Sb (0001) coating on zircon-type ZrSiO₄ (100) by ML-r²SCAN+rVV10 (remark: this method failed a lab check) => work of separation 0.35 J/m2
Bi (0001) coating on Ti-ended 312 MAX-type Ti₃SiC₂ (0001) by ML-r²SCAN+rVV10 (remark: this method failed a lab check) => work of separation 1.89 J/m2
Ni (001) coating on tugarinovite-type WO₂ (100) by ML-r²SCAN+rVV10 (remark: this method failed a lab check) => work of separation 2.39 J/m2
Au (001) coating on rock salt-type KBr (001) by ML-r²SCAN+rVV10 (remark: this method failed a lab check) => work of separation 0.45 J/m2
Pb(111) on BaO(001) (rock salt structure) by ML-r²SCAN+rVV10 (remark: this method failed a lab check) => work of separation 0.53 J/m2
Sb (0001) coating on Ca-ended orthorhombic perovskite-type CaSnO₃ (010) by ML-r²SCAN+rVV10 (remark: this method failed a lab check) => work of separation 0.38 J/m2
Ag (111) coating on Si-ended FeSi-type CoSi (111) by ML-r²SCAN+rVV10 (remark: this method failed a lab check) => work of separation 2.30 J/m2
Tl (0001) coating on CrB-type YSi (111) by ML-r²SCAN+rVV10 (remark: this method failed a lab check) => work of separation 1.14 J/m2
Ir (111) coating on anti-CdI2-type Nb₂C (01−12) by ML-r²SCAN+rVV10 (remark: this method failed a lab check) => work of separation 4.49 J/m2
K(110) on ReO3(110) (rhenium trioxide structure) by ML-r²SCAN+rVV10 (remark: this method failed a lab check) => work of separation 1.78 J/m2
TiAl (101) coating on ζ-Fe2N-type W₂C (111) by ML-r²SCAN+rVV10 (remark: this method failed a lab check) => work of separation 3.80 J/m2
Y (0001) coating on Mg-ended cubic perovskite-type KMgF₃ (001) by ML-r²SCAN+rVV10 (remark: this method failed a lab check) => work of separation 0.79 J/m2
Sb (0001) coating on C40-type VSi₂ (11−21) by ML-r²SCAN+rVV10 (remark: this method failed a lab check) => work of separation 1.03 J/m2
Pb (111) coating on β-NaFeO2-type MgSiN₂ (100) by ML-r²SCAN+rVV10 (remark: this method failed a lab check) => work of separation 1.02 J/m2
Ir (001) coating on CuAl2-type Ta₂B (101) by ML-r²SCAN+rVV10 (remark: this method failed a lab check) => work of separation 5.96 J/m2
Bi (0001) coating on Hf-ended orthorhombic perovskite-type SrHfO₃ (101) by ML-r²SCAN+rVV10 (remark: this method failed a lab check) => work of separation 0.45 J/m2